Surrogate-model predictions

crystal	theory	remark	result
P6222 NbGe2(10-11) on P4/mmm TiAl(101)	surrogate r²SCAN+rVV10	-	ideal work of separation (W_sep) 3.08 J m⁻²
radium(100)/magnesium ditelluride (100)	surrogate r²SCAN+rVV10	this method failed a lab check: work of separation	ideal work of separation (W_sep) 2.71 J m⁻²
nickel(110)/HfIr3(110)	surrogate r²SCAN+rVV10	-	ideal work of separation (W_sep) 4.25 J m⁻²
nickel(110)/tetragonal germanium dioxide (100)	surrogate r²SCAN+rVV10	this method failed a lab check: work of separation	ideal work of separation (W_sep) 1.39 J m⁻²
scandium trialuminide (111)/cadmium chloride (0001)	surrogate r²SCAN+rVV10	this method failed a lab check: work of separation	ideal work of separation (W_sep) 0.27 J m⁻²
silver metasilicate (011)/ScPdSb(110)	surrogate r²SCAN+rVV10	-	ideal work of separation (W_sep) 2.31 J m⁻²
Fe3Al2Si4(010)/yttrium scandate (110)	surrogate r²SCAN+rVV10	this method failed a lab check: work of separation	ideal work of separation (W_sep) 1.85 J m⁻²
Pm-3m LaCd(110) on P-3m1 Ta2C(01-11)	surrogate r²SCAN+rVV10	-	ideal work of separation (W_sep) 2.61 J m⁻²
molybdenum(110) on top of 4H-type silicon carbide (11−20)	surrogate r²SCAN+rVV10	this method failed its lab check	separation work 4.11 J m⁻²
tin(100)/TiRu(110)	surrogate r²SCAN+rVV10	-	ideal work of separation (W_sep) 2.96 J m⁻²
Fm-3m TiN(100) on Pm-3m CsAu(100)	surrogate r²SCAN+rVV10	this method failed a lab check: work of separation	ideal work of separation (W_sep) 0.68 J m⁻²
P6/mmm BaAg5(0001) on I4/mmm TiAl3(101)	surrogate r²SCAN+rVV10	-	ideal work of separation (W_sep) 2.33 J m⁻²
tin(110)/zinc oxide (10-10)	surrogate r²SCAN+rVV10	this method failed a lab check: work of separation	ideal work of separation (W_sep) 1.01 J m⁻²
aluminum diboride (0001)/Hf5Al3N(0001)	surrogate r²SCAN+rVV10	-	ideal work of separation (W_sep) 4.23 J m⁻²
chrome carbide (001)/YPt2(100)	surrogate r²SCAN+rVV10	-	ideal work of separation (W_sep) 3.67 J m⁻²
P63/mmc Pt2Si3(0001) on Immm Sr2PdO3(001)	surrogate r²SCAN+rVV10	this method failed a lab check: work of separation	ideal work of separation (W_sep) 1.65 J m⁻²
titanium aluminide (101) on top of Zr-ended zirconium diboride (0001)	surrogate r²SCAN+rVV10	this method has passed no lab check, and failed one on pairs that react	separation work 3.82 J m⁻²
molybdenum phosphide (10-11)/chromium(110)	surrogate r²SCAN+rVV10	-	ideal work of separation (W_sep) 4.12 J m⁻²
ZrPtGe(001)/RbLaS2(10-14)	surrogate r²SCAN+rVV10	this method failed a lab check: work of separation	ideal work of separation (W_sep) 0.96 J m⁻²
lanthanum yttrium oxide (100)/cubic strontium zirconate (110)	surrogate r²SCAN+rVV10	-	ideal work of separation (W_sep) 2.79 J m⁻²
Pm-3m CuAu3(100) on Pm-3m ThTe(110)	surrogate r²SCAN+rVV10	-	ideal work of separation (W_sep) 2.31 J m⁻²
LuIr2(100)/hafnium(0001)	surrogate r²SCAN+rVV10	-	ideal work of separation (W_sep) 4.76 J m⁻²
tetrairon nitride (100)/copper dialuminide (211)	surrogate r²SCAN+rVV10	-	ideal work of separation (W_sep) 3.87 J m⁻²
tantalum diantimonide (20-1)/germanium(100)	surrogate r²SCAN+rVV10	this method failed a lab check: work of separation	ideal work of separation (W_sep) 1.17 J m⁻²
rhenium(0001) on top of lanthanum oxyorthosilicate (100)	surrogate r²SCAN+rVV10	this method failed a lab check: a work of adhesion's change between two substrates	separation work 1.3 J m⁻²
lead chloride (100)/cadmium telluride (100)	surrogate r²SCAN+rVV10	-	ideal work of separation (W_sep) 0.44 J m⁻²
CuAu(101) on top of corundum-type indium oxide (0001)	surrogate r²SCAN+rVV10	this method failed a lab check: a work of adhesion's change between two substrates	separation work 1.25 J m⁻²
Hf5Te4(100)/rhombohedral lanthanum aluminate (11-20)	surrogate r²SCAN+rVV10	this method failed a lab check: work of separation	ideal work of separation (W_sep) 0.75 J m⁻²
Sb2Te(0001)/Nb5Te4(100)	surrogate r²SCAN+rVV10	-	ideal work of separation (W_sep) 0.2 J m⁻²
AgMg(110) on Al-ended V2AlC(0001) (211 MAX structure)	surrogate r²SCAN+rVV10	this method has passed no lab check, and failed one on pairs that react	separation work 2.38 J m⁻²
Sr2SnS4(010)/potassium iodide (110)	surrogate r²SCAN+rVV10	-	ideal work of separation (W_sep) 0.36 J m⁻²
yttrium tetraboride (001)/barium sulfide (100)	surrogate r²SCAN+rVV10	this method failed a lab check: work of separation	ideal work of separation (W_sep) 1.6 J m⁻²